According to ML-r2SCAN+rVV10, Ge₁₈H₁₆N₂ (P1̄) has an estimated energy gap of 1.07 eV.
According to ML-r2SCAN, the (001) surface of Mn2O7 (P21/c) has an E_vac − E_VBM of 8.40 eV.
At the ML-r2SCAN level, Ni₃UO₆ (nickel uranium oxide) (P2₁/c) shows a K0 of 163 GPa.
At the ML-r2SCAN level, the (211) surface plane of Sr₆Mg₂ZnCu₃ intermetallic (P4/mmm) shows a workfunction of 2.66 eV.